Na$_2$PbS$_2$ (C2/c, monoclinic) / ML-r2SCAN+rVV10 / electron band mass: 0.46 m₀
La$_2$ZnTe$_4$ (P4$_2$/nmc, tetragonal) / ML-r2SCAN+rVV10 / electron band mass: 0.35 m₀
N$_{10}$H$_{12}$O$_2$Cr$_4$W (P$\bar{1}$, triclinic) / ML-r2SCAN+rVV10 / electron band mass: 3.7 m₀
Rb$_2$TiCl$_4$F$_2$ (I4/mmm, tetragonal) / ML-r2SCAN+rVV10 / electron band mass: 5.1 m₀
Co$_3$Mn$_3$O$_4$(BO$_3$)$_2$ (P1, triclinic) / ML-r2SCAN+U / electron band mass: 2.8 m₀
Fr$_2$HgPo$_2$ (P2$_1$/m, monoclinic) / ML-r2SCAN+rVV10 / electron band mass: 0.237 m₀
Ca$_2$AlMoO$_6$ (P2$_1$/c, monoclinic) / ML-r2SCAN+U / electron band mass: 1.99 m₀
YMgAsO (P4/nmm, tetragonal) / ML-r2SCAN meta-GGA / electron band mass: 0.67 m₀
Sr2WO5 (C2/c) / ML-r2SCAN meta-GGA / electron band mass: 1.28 m₀
boron oxyfluoride (P4/nmm, tetragonal) / ML-r2SCAN meta-GGA / electron band mass: 0.64 m₀
Al$_4$Ge$_3$Sb$_4$ZrO$_{24}$ (Pmm2, orthorhombic) / ML-r2SCAN+rVV10 / electron band mass: 0.38 m₀
YCoS$_3$ (Pnma, orthorhombic) / ML-r2SCAN+U / electron band mass: 1.15 m₀
CdZn26S27 (F-43m) / ML-r2SCAN meta-GGA / electron band mass: 0.206 m₀
RbCuF$_6$ (P312, trigonal) / ML-r2SCAN meta-GGA / electron band mass: 11.4 m₀
Mg$_5$Te$_3$Se$_2$ (I$\bar{4}$m2, tetragonal) / ML-r2SCAN+rVV10 / electron band mass: 0.238 m₀
Sn3GeBr8 (R-3m) / ML-r2SCAN+rVV10 / electron band mass: 0.46 m₀
S$_{12}$H$_{23}$ClO$_6$ (P1, triclinic) / ML-r2SCAN+rVV10 / electron band mass: 5.0 m₀
Cs3KO2 (Pmmn) / ML-r2SCAN+rVV10 / electron band mass: 0.41 m₀
Zn$_2$SeS (I$\bar{4}$2d, tetragonal) / ML-r2SCAN+rVV10 / electron band mass: 0.167 m₀
AsP$_2$ (I23, cubic) / ML-r2SCAN+rVV10 / electron band mass: 0.65 m₀
CsCeCdSe$_3$ (Cmcm, orthorhombic) / ML-r2SCAN+rVV10 / electron band mass: 15.5 m₀
InMoSbO6 (P42nm) / ML-r2SCAN+U / electron band mass: 8.5 m₀
AlCrO$_4$F (R3m, rhombohedral) / ML-r2SCAN+rVV10 / electron band mass: 5.6 m₀
Na$_2$PuSe$_3$ (C2/m, monoclinic) / ML-r2SCAN+rVV10 / electron band mass: 11.8 m₀